CaSr14ZnO16 [P4/mmm] by ML-hybrid DFT (HSE06) → birefringence 0.001